| Crystal | Symmetry | Case | Method | Migration barrier Em [eV] |
|---|---|---|---|---|
| beryllium diboride | C2/c | beryllium vacancy diffusion, path: the easiest | ML-r2SCAN on a learned potential's paths | 1.2 |
| Sn4Al2CaBa6Ge2 | R3 | barium vacancy diffusion, path: the easiest | ML-r2SCAN on a learned potential's paths | 0.8 |
| ordered MgTe0.875Se0.125 | F-43m | diffusion of interstitial selenium, path: the easiest | ML-HSE06 on a learned potential's paths | 0.6 |
| arsenic(III) sulfide | P3_1 | diffusion of interstitial sulfur, ion charge: -2, path: the easiest | ML-r2SCAN+rVV10 on a learned potential's paths | 0.6 |
| ordered CaYTe0.5Se1.5 | R-3m | diffusion of interstitial calcium, ion charge: 2, path: the easiest | ML-HSE06 on a learned potential's paths | 0.9 |
| lanthanum oxyselenide | I4/mmm | oxygen vacancy diffusion, ion charge: -2, path: the easiest | ML-r2SCAN on a learned potential's paths | 0.8 |
| H16C18N2O9 | Pc | oxygen vacancy diffusion, ion charge: -2, path: the easiest | ML-r2SCAN on a learned potential's paths | 0.9 |
| BeZnS2 | P4_12_12 | diffusion of interstitial sulfur, path: the easiest | ML-HSE06 on a learned potential's paths | 0.4 |